Neural-network predictions for known or invented materials.

Task: estimate the ML-HSE06 hybrid DFT result for SiAsSbTeSe glass (atomic ratio Si:As:Sb:Te:Se = 10:20:10:54:6) (remark: a learned potential made the glass).
Answer: estimated gap without tail states 1.5 eV

Task: estimate the ML-r²SCAN+D3 result for GeSbS glass (atomic ratio Ge:Sb:S = 10:25:65) (remark: a learned potential made the glass).
Answer: estimated gap without tail states 2.0 eV

Task: estimate the ML-HSE06 hybrid DFT result for amorphous Al46Ga38Ta16 oxide (remark: a learned potential made the glass).
Answer: estimated gap with tail states 4.9 eV

Q: What does ML-HSE06 hybrid DFT give for amorphous Te26Ga14S60 (remark: a learned potential made the glass)?
A: The estimated gap without tail states is 1.6 eV.

Q: What does ML-HSE06 hybrid DFT give for GeSiAsTeS glass (atomic ratio Ge:Si:As:Te:S = 33:14:8:26:19) (remark: a learned potential made the glass)?
A: The estimated gap without tail states is 1.6 eV.

Task: estimate the ML-r²SCAN+D3 result for GeSiTeSe glass (atomic ratio Ge:Si:Te:Se = 48:16:13:23) (remark: a learned potential made the glass).
Answer: estimated gap without tail states 1.3 eV

Q: What does ML-HSE06 hybrid DFT give for Si–Al–Sc–O–N glass (15.7 at.% Si, 14.5 at.% Al, 9 at.% Sc, 48.6 at.% O and 12.1 at.% N) (remark: a learned potential made the glass)?
A: The estimated gap with tail states is 4.4 eV.

Task: estimate the ML-HSE06 hybrid DFT result for Si–Ta–Ti–O–N glass (21.9 at.% Si, 9.1 at.% Ta, 2.7 at.% Ti, 55 at.% O and 11.3 at.% N) (remark: a learned potential made the glass).
Answer: estimated gap with tail states 3.5 eV

Q: What does ML-r²SCAN+D3 give for amorphous Sb14Ga16Si6S64 (remark: a learned potential made the glass)?
A: The estimated gap without tail states is 2.0 eV.

Q: What does ML-HSE06 hybrid DFT give for Si–La–Ta–O glass (23.7 at.% Si, 8.2 at.% La, 2.4 at.% Ta and 65.7 at.% O) (remark: a learned potential made the glass)?
A: The estimated gap with tail states is 5.6 eV.

Q: What does ML-r²SCAN+D3 give for SiSbTeSe glass (atomic ratio Si:Sb:Te:Se = 5:10:37:48) (remark: a learned potential made the glass)?
A: The estimated gap without tail states is 1.1 eV.

Task: estimate the ML-HSE06 hybrid DFT result for GaSiSeS glass (atomic ratio Ga:Si:Se:S = 7:10:33:50) (remark: a learned potential made the glass).
Answer: estimated gap without tail states 2.4 eV

Task: estimate the ML-r2SCAN meta-GGA result for amorphous La89Y11 oxynitride with 12% N (remark: a learned potential made the glass).
Answer: estimated gap with tail states 2.7 eV

Q: What does ML-HSE06 hybrid DFT give for Sr–Si–Mg–O glass (17.7 at.% Sr, 13.4 at.% Si, 12.1 at.% Mg and 56.7 at.% O) (remark: a learned potential made the glass)?
A: The estimated gap with tail states is 5.0 eV.

Q: What does ML-HSE06 hybrid DFT give for Ga–Ta–O–N glass (30.2 at.% Ga, 8 at.% Ta, 54.3 at.% O and 7.4 at.% N) (remark: a learned potential made the glass)?
A: The estimated gap with tail states is 3.9 eV.

Q: What does ML-r2SCAN meta-GGA give for amorphous Si79Y21 oxide (remark: a learned potential made the glass)?
A: The estimated gap with tail states is 4.8 eV.